Estimated by a model fitted to DFT

1. CoSn2(101) on Cu6Sn5(110): ML-predicted r2SCAN+rVV10 ideal work of separation 1.5 J m-2
2. Fe(110) deposited on Sr-terminated SrSnO3(010): ML-predicted r2SCAN+rVV10 (remark: this method failed a lab check: a work of adhesion's change between two substrates) ideal work of separation 1.3 J m-2